Rb$_{2}$AgPaSe$_{4}$ (P2/m, No. 10) by ML-r²SCAN+rVV10 => crystal density 5.75 g/cm3
La$_{4}$CSeTe$_{2}$ (P2/m, No. 10) by ML-r²SCAN+rVV10 => crystal density 6.47 g/cm3
LuAcRh$_{2}$Te$_{4}$ (P2$_{1}$/m, No. 11) by ML-r²SCAN => crystal density 8.65 g/cm3
Ca$_{2}$Pt$_{4}$Al$_{3}$Sn (P$\bar{4}$m2, No. 115) by ML-r²SCAN => crystal density 9.2 g/cm3